Machine-learning estimates, not calculations

With ML-estimated r²SCAN+rVV10, we obtain for a film of Zr₅Te₆(101̄1) on Sn(100) a work of separation of 0.8 J/m². With ML-estimated r²SCAN+rVV10, we obtain for Pm-3m VIr3(100) on C2/c Y2MoO6(100) (remark: this method failed a lab check: work of separation) a work of separation of 2.77 J/m². Calculations on a film of Mo₃Ge(100) on InBi(001) with ML-estimated r²SCAN+rVV10 yield a work of separation of 2.11 J/m². With ML-estimated r²SCAN+rVV10, we obtain for a film of NbRh₃(100) on PtCoO₂(0001) a work of separation of 6.68 J/m². Calculations on a film of ZrTe₂(0001) on Al(110) with ML-estimated r²SCAN+rVV10 yield a work of separation of 0.59 J/m². Calculations on a film of Mn₃Ga(001) on YSi(010) with ML-estimated r²SCAN+rVV10 yield a work of separation of 2.19 J/m². Calculations on P63mc AlN(0001)A on Pnnm FeAs2(001) with ML-estimated r²SCAN+rVV10 yield a work of separation of 2.24 J/m². Calculations on TiAl(101) deposited on FeSi-structured CoSi(110) with ML-estimated r²SCAN+rVV10 (remark: this method has passed no lab check, and failed one on pairs that react) yield a work of separation of 3.23 J/m². With ML-estimated r²SCAN+rVV10, we obtain for Bi(0001) deposited on M′-fergusonite-structured YTaO₄(010) (remark: this method failed a lab check: a work of adhesion's change between two substrates) a work of separation of 0.36 J/m². Calculations on Im-3m Nb(110) on Pnma CaH2(100) with ML-estimated r²SCAN+rVV10 (remark: this method failed a lab check: work of separation) yield a work of separation of 1.82 J/m². Calculations on a film of RbErS₂(0001) on Ba₂ZnN₂(101) with ML-estimated r²SCAN+rVV10 yield a work of separation of 0.9 J/m². With ML-estimated r²SCAN+rVV10, we obtain for P42/mnm RuO2(110) on Pbcn FeAl3Si2(001) a work of separation of 4.03 J/m². With ML-estimated r²SCAN+rVV10, we obtain for P63/mmc V2AlC(0001) on Pm-3m KMnF3(100) (remark: this method failed a lab check: work of separation) a work of separation of 2.26 J/m². With ML-estimated r²SCAN+rVV10, we obtain for a film of ZrB₂(101̄1) on Ba₂PbO₄(112) (remark: this method failed a lab check: work of separation) a work of separation of 2.92 J/m². Calculations on CuZn(110) on HfO2(110) (polar orthorhombic hafnia structure) with ML-estimated r²SCAN+rVV10 (remark: this method failed a lab check: a work of adhesion's change between two substrates) yield a work of separation of 1.34 J/m². With ML-estimated r²SCAN+rVV10, we obtain for a film of YbIn(110) on IrSi(010) a work of separation of 2.86 J/m². With ML-estimated r²SCAN+rVV10, we obtain for a film of Li₂O(111) on AlAs(110) a work of separation of 0.31 J/m². Calculations on a film of Nb₅Si₃(101) on W₅Si₃(101) with ML-estimated r²SCAN+rVV10 yield a work of separation of 4.84 J/m². Calculations on a film of BiInO₃(110) on KTbS₂(101̄4) with ML-estimated r²SCAN+rVV10 yield a work of separation of 0.8 J/m². With ML-estimated r²SCAN+rVV10, we obtain for P-3m1 SrMg2As2(10-11) on R-3m KNdTe2(10-11) a work of separation of 0.54 J/m². Calculations on a film of hexagonal BN(0001) on SrCuAs(101̄0) with ML-estimated r²SCAN+rVV10 yield a work of separation of 0.41 J/m². Calculations on a film of Ta₂Si(101) on Ni₃Sn₄(001) with ML-estimated r²SCAN+rVV10 yield a work of separation of 2.85 J/m². Calculations on a film of LaLuO₃(100) on cubic CdS(110) with ML-estimated r²SCAN+rVV10 yield a work of separation of 1.15 J/m². Calculations on a film of Ni(111) on NbTe₂(101̄) with ML-estimated r²SCAN+rVV10 yield a work of separation of 1.48 J/m².